{"compound": "GaS3", "space_group": "#63", "system": "N atom occupying a S lattice site (N_S)", "method": "ML-DFT-HSE06", "remark": "further charges may be stable", "transition level ε(0/1−) measured down from the CBM [eV]": 0.68}
{"compound": "HfNiSn", "space_group": "#216", "system": "Al atom occupying a Sn lattice site (Al_Sn)", "method": "ML-r2SCAN with HSE06 band edges", "remark": "further charges may be stable", "transition level ε(0/1−) measured down from the CBM [eV]": 0.42}
{"compound": "Sr7Hf(BO3)6", "space_group": "R-3", "system": "Mg on O's site", "method": "ML-DFT-HSE06", "remark": "further charges may be stable", "transition level ε(0/1−) measured down from the CBM [eV]": 1.04}
{"compound": "gamma-LiBO2", "system": "N atom occupying an O lattice site (N_O)", "method": "ML-DFT-HSE06", "remark": "further charges may be stable", "transition level ε(0/1−) measured down from the CBM [eV]": 5.80}
{"compound": "Al2Mo3O12", "space_group": "Pbcn", "system": "interstitial Cu", "method": "ML-DFT-HSE06", "remark": "further charges may be stable", "transition level ε(0/1−) measured down from the CBM [eV]": 0.23}
{"compound": "KDySe2", "space_group": "#166", "system": "Br atom occupying a Se lattice site (Br_Se)", "method": "ML-r2SCAN+rVV10 with HSE06 band edges", "remark": "further charges may be stable; 4f levels left out", "transition level ε(0/1−) measured down from the CBM [eV]": 0.01}
{"compound": "K3AgO2", "space_group": "#72", "system": "H interstitial defect (H_i)", "method": "ML-DFT-HSE06", "remark": "further charges may be stable", "transition level ε(0/1−) measured down from the CBM [eV]": 0.41}
{"compound": "Cu2CdGeTe2Se2", "space_group": "#42", "system": "Li atom occupying a Cd lattice site (Li_Cd)", "method": "ML-r2SCAN+rVV10 with HSE06 band edges", "remark": "further charges may be stable", "transition level ε(0/1−) measured down from the CBM [eV]": 0.60}
{"compound": "Na2IrH6", "space_group": "#225", "system": "interstitial H (H_i)", "method": "ML-DFT-HSE06", "remark": "further charges may be stable", "transition level ε(0/1−) measured down from the CBM [eV]": 0.45}
{"compound": "NaCuNiSnO4", "space_group": "P2/m", "system": "interstitial O", "method": "ML-DFT-HSE06", "remark": "further charges may be stable", "transition level ε(0/1−) measured down from the CBM [eV]": 0.83}
{"compound": "CdGa4Sb4Te", "space_group": "R3m", "system": "O on Te's site", "method": "ML-DFT-HSE06", "remark": "further charges may be stable", "transition level ε(0/1−) measured down from the CBM [eV]": 0.01}
{"compound": "Zn2TeSe", "space_group": "P3m1", "system": "V on Zn's site", "method": "ML-DD-RSH-CAM", "remark": "further charges may be stable", "transition level ε(0/1−) measured down from the CBM [eV]": 0.01}
{"compound": "CdAl4Sb4Se", "space_group": "#160", "system": "Li atom occupying a Cd lattice site (Li_Cd)", "method": "ML-DFT-HSE06", "remark": "further charges may be stable", "transition level ε(0/1−) measured down from the CBM [eV]": 1.57}
{"compound": "(H3O)LiSeO4", "space_group": "Pna21", "system": "interstitial O", "method": "ML-r2SCAN with HSE06 band edges", "remark": "further charges may be stable", "transition level ε(0/1−) measured down from the CBM [eV]": 3.22}
{"compound": "Sr2ZnBiP", "space_group": "#11", "system": "H interstitial defect (H_i)", "method": "ML-r2SCAN+rVV10 with HSE06 band edges", "remark": "further charges may be stable", "transition level ε(0/1−) measured down from the CBM [eV]": 0.70}
{"compound": "Al2Zr2O7", "space_group": "#12", "system": "interstitial Zr (Zr_i)", "method": "ML-DFT-HSE06", "remark": "further charges may be stable", "transition level ε(0/1−) measured down from the CBM [eV]": 0.81}
{"compound": "AgAlGeTe4", "space_group": "#82", "system": "Al on the Ge site (Al_Ge)", "method": "ML-DD-RSH-CAM", "remark": "further charges may be stable", "transition level ε(0/1−) measured down from the CBM [eV]": 1.23}
{"compound": "Y2Hf2O5Se2", "space_group": "I4/mmm", "system": "Nb on Hf's site", "method": "ML-DD-RSH-CAM", "remark": "further charges may be stable", "transition level ε(0/1−) measured down from the CBM [eV]": 0.84}
{"compound": "Cu2GeS3", "space_group": "#9", "system": "Si atom occupying a Ge lattice site (Si_Ge)", "method": "ML-DD-RSH-CAM", "remark": "further charges may be stable", "transition level ε(0/1−) measured down from the CBM [eV]": 0.10}
{"compound": "ordered Hf0.5Ti0.5O2", "space_group": "#2", "system": "Ni atom occupying a Ti lattice site (Ni_Ti)", "method": "ML-DD-RSH-CAM", "remark": "further charges may be stable", "transition level ε(0/1−) measured down from the CBM [eV]": 3.74}
{"compound": "ZrSe3", "space_group": "#11", "system": "C atom occupying a Se lattice site (C_Se)", "method": "ML-DD-RSH-CAM", "remark": "further charges may be stable", "transition level ε(0/1−) measured down from the CBM [eV]": 0.29}
{"compound": "GdNbO4", "space_group": "I41/a", "system": "interstitial Gd", "method": "ML-DFT-HSE06", "remark": "further charges may be stable", "transition level ε(0/1−) measured down from the CBM [eV]": 0.83}
{"compound": "trigonal K2GeF6", "system": "O atom occupying a F lattice site (O_F)", "method": "ML-r2SCAN with HSE06 band edges", "remark": "further charges may be stable", "transition level ε(0/1−) measured down from the CBM [eV]": 3.93}
{"compound": "NiPt3O6", "space_group": "#65", "system": "C atom occupying an O lattice site (C_O)", "method": "ML-r2SCAN with HSE06 band edges", "remark": "further charges may be stable", "transition level ε(0/1−) measured down from the CBM [eV]": 0.80}